Calculated results with some random noise added

## monoclinic HfO2, Sn at a site normally held by Hf paired with one N atom in an interstitial position at nearest-neighbour distance
approximate HSE06 results
E_C − ε(-1/-3): 2.5 eV

## 2H-AlN, Zr_Al-N_i pair
approximate HSE06 results
+1/0 level below the conduction band minimum: 3.38 eV